Surrogate-model predictions

| formula | functional | work of separation [J m⁻²] |
|---|---|---|
| C40 TaGe<sub>2</sub> (0001)/cubic Pd<sub>3</sub>Sn (111) | ML-r2SCAN+rVV10 | 3 |